Neural-network predictions (not first-principles results):

ML-r²SCAN on a learned potential's paths run on CuCr4PtS8 (F-43m, No. 216), copper interstitial migration, path: the easiest finished: migration barrier = 0.19 eV
ML-r²SCAN+rVV10 on a learned potential's paths run on AgGaS2 (I-42d, No. 122), Vac(Ag) migration, ion charge: 1, path: the easiest finished: migration barrier = 0.51 eV